Q: What does ML-r2SCAN give for SiO2/HfO2 (amorphous, dipole layer: Ti oxide) (remark: a learned potential made the glass; this method failed a lab check; the HfO2 is largely crystalline)?
A: The ΔVt is -0.09 V.

Q: What does ML-r2SCAN give for (Na,Be)Ox-inserted amorphous SiO2/HfO2 (inserted cations: 75% Na, 25% Be) (remark: a learned potential made the glass; this method failed a lab check; the HfO2 is largely crystalline)?
A: The ΔVt is -1.32 V.

Task: estimate the ML-r2SCAN result for (Ti,Tc)Ox-inserted amorphous SiO2/HfO2 (inserted cations: 75% Ti, 25% Tc) (remark: a learned potential made the glass; this method failed a lab check; the HfO2 is largely crystalline).
Answer: ΔVt -0.24 V

Q: What does ML-r2SCAN give for (Li,Pa)Ox-inserted amorphous SiO2/HfO2 (inserted cations: 50% Li, 50% Pa) (remark: a learned potential made the glass; this method failed a lab check; the HfO2 is largely crystalline)?
A: The ΔVt is -0.59 V.

Task: estimate the ML-r2SCAN result for (Tc,Sc)Ox-inserted amorphous SiO2/HfO2 (inserted cations: 75% Tc, 25% Sc) (remark: a learned potential made the glass; this method failed a lab check; the HfO2 is largely crystalline).
Answer: ΔVt -0.19 V

Q: What does ML-r2SCAN give for amorphous SiO2/HfO2 with an oxide layer of 75% Ca and 25% Zr (remark: a learned potential made the glass; this method failed a lab check; the HfO2 is largely crystalline)?
A: The ΔVt is -0.69 V.

Task: estimate the ML-r2SCAN result for amorphous SiO2/HfO2 with an oxide layer of 75% Ti and 25% P (remark: a learned potential made the glass; this method failed a lab check; the HfO2 is largely crystalline).
Answer: ΔVt -0.21 V

Task: estimate the ML-r2SCAN result for amorphous SiO2/HfO2 with an oxide layer of 75% Pr and 25% Gd (remark: a learned potential made the glass; this method failed a lab check; the HfO2 is largely crystalline).
Answer: ΔVt -0.58 V

Task: estimate the ML-r2SCAN result for amorphous SiO2/HfO2 with an oxide layer of 75% Th and 25% Mg (remark: a learned potential made the glass; this method failed a lab check; the HfO2 is largely crystalline).
Answer: ΔVt -0.39 V

Task: estimate the ML-r2SCAN result for amorphous SiO2/HfO2 with an oxide layer of 50% Ga and 50% Th (remark: a learned potential made the glass; this method failed a lab check; the HfO2 is largely crystalline).
Answer: ΔVt -0.14 V

Q: What does ML-r2SCAN give for (Sr,Y)Ox-inserted amorphous SiO2/HfO2 (inserted cations: 50% Sr, 50% Y) (remark: a learned potential made the glass; this method failed a lab check; the HfO2 is largely crystalline)?
A: The ΔVt is -0.84 V.

Task: estimate the ML-r2SCAN result for (Ag,Mg)Ox-inserted amorphous SiO2/HfO2 (inserted cations: 50% Ag, 50% Mg) (remark: a learned potential made the glass; this method failed a lab check; the HfO2 is largely crystalline).
Answer: ΔVt -0.79 V

Task: estimate the ML-r2SCAN result for (Dy,Ag)Ox-inserted amorphous SiO2/HfO2 (inserted cations: 75% Dy, 25% Ag) (remark: a learned potential made the glass; this method failed a lab check; the HfO2 is largely crystalline).
Answer: ΔVt -0.69 V

Q: What does ML-r2SCAN give for (Sc,Nb)Ox-inserted amorphous SiO2/HfO2 (inserted cations: 50% Sc, 50% Nb) (remark: a learned potential made the glass; this method failed a lab check; the HfO2 is largely crystalline)?
A: The ΔVt is -0.11 V.

Task: estimate the ML-r2SCAN result for (B,In)Ox-inserted amorphous SiO2/HfO2 (inserted cations: 75% B, 25% In) (remark: a learned potential made the glass; this method failed a lab check; the HfO2 is largely crystalline).
Answer: ΔVt -0.13 V

Task: estimate the ML-r2SCAN result for (Zr,P)Ox-inserted amorphous SiO2/HfO2 (inserted cations: 75% Zr, 25% P) (remark: a learned potential made the glass; this method failed a lab check; the HfO2 is largely crystalline).
Answer: ΔVt -0.18 V